Neural-network predictions for known or invented materials.

When HgS6Ti3 (C2/m) is calculated with ML-PBEsol + SOC, the intrinsic resistivity at 300 K is 86 uOhm cm.